BaSi(PO4)2 in C2/m, monoclinic, C dopant on an O site
functional: ML-hybrid DFT (HSE06)
remark: further charges may be stable
transition level ε(0/-1) measured from the VBM: 3.99 eV

CuSbTeS in Pnma, orthorhombic, Te vacancy
functional: ML-hybrid DFT (HSE06)
remark: further charges may be stable
transition level ε(0/-1) measured from the VBM: 0.64 eV

Ba2OTe in P4/nmm, tetragonal, C dopant on an O site
functional: ML-r2SCAN+rVV10 with HSE06 band edges
remark: further charges may be stable
transition level ε(0/-1) measured from the VBM: 2.20 eV

Al2TiO5 in Cmcm, orthorhombic, Cr dopant on a Ti site
functional: ML-r2SCAN with HSE06 band edges
remark: further charges may be stable
transition level ε(0/-1) measured from the VBM: 2.62 eV

InAl2AsP2 in Cmc2_1, orthorhombic, C dopant on a P site
functional: ML-hybrid DFT (HSE06)
remark: further charges may be stable
transition level ε(0/-1) measured from the VBM: 0.05 eV

Sr3In2P4 in C2/c, monoclinic, In antisite on the Sr site
functional: ML-r2SCAN+rVV10 with HSE06 band edges
remark: further charges may be stable
transition level ε(0/-1) measured from the VBM: 0.83 eV

La2CuAlO6 in Pmna, orthorhombic, Cl dopant on an O site
functional: ML-r2SCAN with HSE06 band edges
remark: further charges may be stable
transition level ε(0/-1) measured from the VBM: 2.03 eV

NaK2Ho(AsO4)2 in P-3m1, trigonal, Na vacancy
functional: ML-DD-RSH-CAM
remark: further charges may be stable; 4f levels left out
transition level ε(0/-1) measured from the VBM: 2.54 eV

BaZn2(PO4)2 in P2_1/c, monoclinic, K dopant on a Ba site
functional: ML-DD-RSH-CAM
remark: further charges may be stable
transition level ε(0/-1) measured from the VBM: 2.45 eV

CdIn4As4Se in P-1, triclinic, Cd antisite on the In site
functional: ML-hybrid DFT (HSE06)
remark: further charges may be stable
transition level ε(0/-1) measured from the VBM: 0.03 eV

SrMgSe2 in C222, orthorhombic, N dopant on a Se site
functional: ML-r2SCAN with HSE06 band edges
remark: further charges may be stable
transition level ε(0/-1) measured from the VBM: 0.90 eV

NaNiPS4 in I4/mcm, Ni on P's site
functional: ML-r2SCAN+rVV10 with HSE06 band edges
remark: further charges may be stable
transition level ε(0/-1) measured from the VBM: 1.36 eV

LuTaO4 in P2/c, monoclinic, O vacancy
functional: ML-hybrid DFT (HSE06)
remark: further charges may be stable
transition level ε(0/-1) measured from the VBM: 5.06 eV

CaAlF5 in C2/c, monoclinic, Mg dopant on an Al site
functional: ML-DD-RSH-CAM
remark: further charges may be stable
transition level ε(0/-1) measured from the VBM: 4.50 eV

Al2Cr6FeBiO15 in Pc, monoclinic, N dopant on an O site
functional: ML-r2SCAN with HSE06 band edges
remark: further charges may be stable
transition level ε(0/-1) measured from the VBM: 1.00 eV

Sr2ZnO3 in Pnma, orthorhombic, Mg dopant on a Sr site
functional: ML-r2SCAN with HSE06 band edges
remark: further charges may be stable
transition level ε(0/-1) measured from the VBM: 4.29 eV

Cu3VTe4 in P-43m, F on Te's site
functional: ML-r2SCAN+rVV10 with HSE06 band edges
remark: further charges may be stable
transition level ε(0/-1) measured from the VBM: 0.76 eV

MgSiN2 in Pna2_1, orthorhombic, interstitial Si
functional: ML-r2SCAN with HSE06 band edges
remark: further charges may be stable
transition level ε(0/-1) measured from the VBM: 3.83 eV

AgZn3InS5 in P1, triclinic, Se dopant on a Zn site
functional: ML-hybrid DFT (HSE06)
remark: further charges may be stable
transition level ε(0/-1) measured from the VBM: 1.85 eV

W2O5 in P2_1, monoclinic, O vacancy
functional: ML-DD-RSH-CAM
remark: further charges may be stable
transition level ε(0/-1) measured from the VBM: 1.30 eV

MgF2 in P4_2/mnm, tetragonal, O dopant on a F site
functional: ML-r2SCAN with HSE06 band edges
remark: further charges may be stable
transition level ε(0/-1) measured from the VBM: 5.21 eV

CdN2 in I4_122, tetragonal, Sn dopant on a N site
functional: ML-r2SCAN with HSE06 band edges
remark: further charges may be stable
transition level ε(0/-1) measured from the VBM: 1.12 eV

HfPtGe in F-43m, cubic, Hf vacancy
functional: ML-hybrid DFT (HSE06)
remark: further charges may be stable
transition level ε(0/-1) measured from the VBM: 0.46 eV

Ba2Sr3As4 in P2_1/c, monoclinic, N dopant on an As site
functional: ML-r2SCAN+rVV10 with HSE06 band edges
remark: further charges may be stable
transition level ε(0/-1) measured from the VBM: 1.15 eV

Zr3Ag8SnTe4O8 in C2, monoclinic, N dopant on an O site
functional: ML-hybrid DFT (HSE06)
remark: further charges may be stable
transition level ε(0/-1) measured from the VBM: 0.03 eV

Pd3P2S8 in P-3m1, trigonal, As dopant on a S site
functional: ML-hybrid DFT (HSE06)
remark: further charges may be stable
transition level ε(0/-1) measured from the VBM: 1.14 eV

Mg2BrCl3 in R-3m, Ru on Mg's site
functional: ML-DD-RSH-CAM
remark: further charges may be stable
transition level ε(0/-1) measured from the VBM: 6.17 eV

Ge2TeSe in R3m, rhombohedral, N dopant on a Se site
functional: ML-r2SCAN+rVV10 with HSE06 band edges
remark: further charges may be stable
transition level ε(0/-1) measured from the VBM: 0.01 eV

MgGa2O4 in Pna2_1, orthorhombic, Mg antisite on the Ga site
functional: ML-r2SCAN with HSE06 band edges
remark: further charges may be stable
transition level ε(0/-1) measured from the VBM: 1.52 eV

BaTl2SnSe4 in I222, orthorhombic, P dopant on a Se site
functional: ML-r2SCAN+rVV10 with HSE06 band edges
remark: further charges may be stable
transition level ε(0/-1) measured from the VBM: 0.22 eV

Cd2ZnSe2S in Cmc2_1, orthorhombic, P dopant on a Se site
functional: ML-hybrid DFT (HSE06)
remark: further charges may be stable
transition level ε(0/-1) measured from the VBM: 0.63 eV

InSbS4 in P2/m, monoclinic, S antisite on the Sb site
functional: ML-r2SCAN+rVV10 with HSE06 band edges
remark: further charges may be stable
transition level ε(0/-1) measured from the VBM: 0.96 eV